Note: every value here is a machine-learned estimate of the named method's result; none was calculated or measured. Some random noise has been added.

At the ML-r2SCAN meta-GGA level, the solute segregation energy (energy with the dopant at its preferred interface site less that with it in the semiconductor) for selenium substituting for Si at the interface between TaB (relaxed from COD 2310099) and Si (110) (remark: an idealized interface) is about -1.58 eV.
Turning to a substitutional gallium atom in the interfacial region of CaGe₂/Si (111) (remark: an idealized interface), the ML-r2SCAN meta-GGA segregation energy amounts to -0.2 eV.
For the segregation energy (negative when the best interface site is more stable than a site inside the semiconductor) for a substitutional sulfur atom at the junction of a-In₀.₈Nb₀.₂O₁.₇ and Si (001) (remark: an idealized interface; a learned potential made the glass), the ML-r2SCAN meta-GGA value is about -0.82 eV.
What does ML-r2SCAN meta-GGA give for the segregation energy per dopant atom of an interstitial nitrogen atom at the Ni₂Si/SiGe (001) interface (remark: an idealized interface)? about -1.9 eV.
Our ML-r2SCAN meta-GGA estimate of the interfacial segregation energy for the zirconium interstitial at the buried interface of HfH₂-covered Si (111) (remark: an idealized interface) is -2.3 eV.
Applied to the Na_i defect at the Ge (111) face beneath a layer of Cr (remark: an idealized interface), ML-r2SCAN meta-GGA gives the bulk-to-interface segregation energy as -0.3 eV.
Note on the nickel interstitial at the Si (110) face beneath a layer of GdSi₂ (remark: an idealized interface): segregation energy (final minus initial energy as the dopant leaves the semiconductor interior for the best interface site) with ML-r2SCAN meta-GGA is -1.97 eV.
